{"formula": "hexagonal Ga6GeSeS9", "sg": "P-62m", "case": "T = 300 K", "xc": "ML-r²SCAN+rVV10", "four phonon percent of heat carrying phonons scattering": 12}
{"formula": "orthorhombic BaSr2Ga", "sg": "Cmcm", "xc": "ML-DFT-r2SCAN", "colour CIELAB (L*)": 78}
{"formula": "Ba4SrFeBi2O12", "sg": "Fmm2", "xc": "ML-r²SCAN+U", "volume [Å³ per atom]": 16}
{"formula": "monoclinic BaMg9Pd3", "sg": "C2/m", "xc": "ML-DFT-r2SCAN", "colour CIELAB (L*)": 87}
{"formula": "V2TaAg6", "sg": "P3m1", "xc": "ML-DFT-r2SCAN", "lowest plasmon [eV]": 10}
{"formula": "Ce2Mn2Si2C", "sg": "I4/mmm", "xc": "ML-r²SCAN+rVV10", "lowest plasmon [eV]": 16}
{"formula": "monoclinic SrSb2O4", "sg": "C2/m", "xc": "ML-DFT-HSE06", "refractive index": 2.0}
{"formula": "film of bcc lithium (100) on fcc silver (111)", "xc": "ML-r²SCAN+rVV10", "shortest distance across [Å]": 2.6}
{"formula": "tetragonal Na2HgGeSe4", "sg": "I-4", "xc": "ML-r²SCAN+rVV10", "density [g/cm³]": 4.7}
{"formula": "tetragonal Ti8Rh3Ag", "sg": "P4/mmm", "xc": "ML-DFT-r2SCAN", "reflectance (633 nm) [%]": 61}
{"formula": "monoclinic Ge(SeO3)2", "sg": "P21/c", "xc": "ML-DFT-r2SCAN", "Debye temperature of the mean phonon frequency [K]": 776}
{"formula": "Y5Cr3S", "sg": "P63/mcm", "xc": "ML-DFT-r2SCAN", "resistivity times mean free path along best axis [×10⁻¹⁶ Ω m²]": 32}